Rough figures, taken from calculations and perturbed at random

diamond cubic Si, substitutional In next to interstitial Cu (In_Si–Cuᵢ) by approximate HSE -> binding energy E_b for E_F at the VBM (positive means attraction) 0.56 eV